formula	space group	theory	birefringence at 589 nm
ScMnO5Bi	P212121	ML-r2SCAN+U shifted to the HSE06 gap	0.112
ScCaKBr6	P-31c	ML-r2SCAN+rVV10 shifted to the HSE06 gap	0.0129